Estimates for ideal, clean interfaces

According to ML-predicted r²SCAN+rVV10, Ni(100)/BaS(100) (remark: this method failed a lab check: work of separation) has an interfacial work of separation of 1.2 J/m^2.
According to ML-predicted r²SCAN+rVV10, BaMoO3(100)/Rb2Se3(010) (remark: this method failed a lab check: work of separation) has an interfacial work of separation of 1 J/m^2.
At the ML-predicted r²SCAN+rVV10 level, Im-3m V(100) on Fm-3m Co2MnGa(110) shows an interfacial work of separation of 4.5 J/m^2.
At the ML-predicted r²SCAN+rVV10 level, I41/amd Sn(110) on P4mm BaTiO3(100) (remark: this method failed a lab check: work of separation) shows an interfacial work of separation of 0.7 J/m^2.
At the ML-predicted r²SCAN+rVV10 level, I41/amd Mo2N(001) on Im-3m Nb(100) shows an interfacial work of separation of 3.9 J/m^2.
According to ML-predicted r²SCAN+rVV10, TiH2(101)/KInTe2(110) (remark: this method failed a lab check: work of separation) has an interfacial work of separation of 0.9 J/m^2.
At the ML-predicted r²SCAN+rVV10 level, CsAgO(110)/V2O5(001) shows an interfacial work of separation of 0.6 J/m^2.
According to ML-predicted r²SCAN+rVV10, LaSF(001)/Rb3AuO(100) has an interfacial work of separation of 0.5 J/m^2.
According to ML-predicted r²SCAN+rVV10, Au(111)/MgGeO3(110) (remark: this method failed a lab check: work of separation) has an interfacial work of separation of 0.6 J/m^2.
According to ML-predicted r²SCAN+rVV10, WSi2(001)/TaB2(10-12) has an interfacial work of separation of 4.1 J/m^2.
According to ML-predicted r²SCAN+rVV10, AlB2-type YSi2(11-20)/YGe3(001) has an interfacial work of separation of 1.7 J/m^2.
According to ML-predicted r²SCAN+rVV10, Fm-3m SnTe(100) on I-42d CuAlS2(110) has an interfacial work of separation of 0.5 J/m^2.
According to ML-predicted r²SCAN+rVV10, Fm-3m Pd(111) on Cmcm Nb2B3(010) has an interfacial work of separation of 4.9 J/m^2.
According to ML-predicted r²SCAN+rVV10, a film of Ce(001) on Pb-terminated PbTiO3(100) (remark: this method failed a lab check: a work of adhesion's change between two substrates) has an interfacial work of separation of 1.5 J/m^2.
At the ML-predicted r²SCAN+rVV10 level, SrMg(111)/Zr(0001) shows an interfacial work of separation of 2 J/m^2.
According to ML-predicted r²SCAN+rVV10, TiSi2(001) [Fddd]/SrPd5(0001) has an interfacial work of separation of 4.2 J/m^2.